Estimates for ideal, clean interfaces

According to ML-predicted r²SCAN+rVV10, tetragonal Ba3TiS5 (001) on tetragonal SrS2 (112) has a work of separation of 0.8 J/m².
According to ML-predicted r²SCAN+rVV10, Pnma CoB(210) on P4/mmm TiAl(110) has a work of separation of 4.3 J/m².
At the ML-predicted r²SCAN+rVV10 level, hexagonal YB2 (11-20) on cubic Sc3InN (110) shows a work of separation of 2.5 J/m².
According to ML-predicted r²SCAN+rVV10, cubic Fe3O4 (100) on orthorhombic CaCl2 (010) (remark: this method failed a lab check: work of separation) has a work of separation of 0.5 J/m².
According to ML-predicted r²SCAN+rVV10, tetragonal Ba2ZrO4 (001) on tetragonal Ba2CaWO6 (110) has a work of separation of 2.2 J/m².
At the ML-predicted r²SCAN+rVV10 level, A15 Nb3Au (100) on body-centered cubic K (110) shows a work of separation of 1.2 J/m².
According to ML-predicted r²SCAN+rVV10, Imm2 Cu2SnTe3(010) on F-43m HfPdSn(110) (remark: this method failed a lab check: work of separation) has a work of separation of 2.2 J/m².
According to ML-predicted r²SCAN+rVV10, hexagonal ZrB2 (11-20) on hexagonal AuSn (10-10) has a work of separation of 2.4 J/m².
According to ML-predicted r²SCAN+rVV10, tetragonal CdGeAs2 (100) on orthorhombic CuSbS2 (001) has a work of separation of 0.7 J/m².
According to ML-predicted r²SCAN+rVV10, tetragonal MoSi2 (001) on monoclinic In2Ge2O7 (010) (remark: this method failed a lab check: work of separation) has a work of separation of 2.4 J/m².
According to ML-predicted r²SCAN+rVV10, the Hf (0001)–HfO2 (001) (tetragonal zirconia structure) interface (remark: this method failed a lab check: a work of adhesion's change between two substrates) has a work of separation of 2.4 J/m².
According to ML-predicted r²SCAN+rVV10, cubic HoTl (111) on tetragonal Nb3Si2 (110) has a work of separation of 3.2 J/m².
At the ML-predicted r²SCAN+rVV10 level, tetragonal TeO2 (100) on hexagonal SrAgP (10-10) shows a work of separation of 0.8 J/m².
According to ML-predicted r²SCAN+rVV10, I4/mcm AgAuF4(100) on Fm-3m RbF(100) has a work of separation of 0.5 J/m².
According to ML-predicted r²SCAN+rVV10, cubic ZrN (100) on rhombohedral CuGaO2 (01-12) (remark: this method failed a lab check: work of separation) has a work of separation of 1.3 J/m².
According to ML-predicted r²SCAN+rVV10, cubic MgRh2O4 (100) on cubic SnF3 (100) has a work of separation of 1.5 J/m².
According to ML-predicted r²SCAN+rVV10, rhombohedral MgTiO3 (0001) on rhombohedral AlF3 (10-11) has a work of separation of 0.7 J/m².
At the ML-predicted r²SCAN+rVV10 level, P-Ti3AlC (100) on tetragonal Ba3In2O6 (001) (remark: this method failed a lab check: work of separation) shows a work of separation of 2.2 J/m².
At the ML-predicted r²SCAN+rVV10 level, MgCu2-type YPt2 (111) on cubic ZrB12 (111) shows a work of separation of 4.8 J/m².
At the ML-predicted r²SCAN+rVV10 level, monoclinic NdSe2 (100) on tetragonal BiOF (001) shows a work of separation of 0.6 J/m².
At the ML-predicted r²SCAN+rVV10 level, Ti(0001) on Nb2C(01−12) (anti-CdI2 structure) (remark: this method has passed no lab check, and failed one on pairs that react) shows a work of separation of 4.1 J/m².
According to ML-predicted r²SCAN+rVV10, C2/m CuAl(001) on Pa-3 PtP2(100) (remark: this method failed a lab check: work of separation) has a work of separation of 2.5 J/m².
At the ML-predicted r²SCAN+rVV10 level, body-centered cubic Li (100) on matlockite-type BaHBr (001) (remark: this method failed a lab check: work of separation) shows a work of separation of 0.2 J/m².
At the ML-predicted r²SCAN+rVV10 level, hexagonal SrAgP (10-14) on matlockite-type BaHCl (101) shows a work of separation of 0.9 J/m².